Machine-learning estimates.

[ML-RPBE] Li2MnSe4V (110) (P2/m, #10): RPBE ΔE_ads(*O) = 0.83 eV
[ML-r2SCAN+rVV10 with HSE06 band edges] HfW2(100)/germanium selenide (001) (remark: this method failed a lab check): electron injection barrier = 0.81 eV
[ML-r2SCAN+rVV10] Ba4N4Ti (P-1, #2): isotope-pure κph at T = 300 K, averaged over directions (BTE, r2SCAN) = 1.08 W/mK
[ML-r²SCAN] gallium arsenide (100)/lanthanum monosilicide interface: interface energy per unit area = -0.82 J/m^2
[ML-r2SCAN with HSE06 band edges] CdSSe3SnTl2 (Cm, #8), Nd on the Cd site (remark: further charges may be stable; 4f levels left out): (0/+1) donor level above the valence band = 1.21 eV
[ML-r2SCAN with HSE06 band edges] ZrOs2 on N-terminated diamond(110) (remark: this method failed a lab check): electron injection barrier = 2.87 eV
[ML-r²SCAN] AgF3La2Zr4 (P-4m2, #115): ΔEf = -1.55 eV/atom
[ML-r²SCAN] GaLuO3 (10-11) (P6_3/mmc, #194): surface energy per unit area = 1.36 J/m^2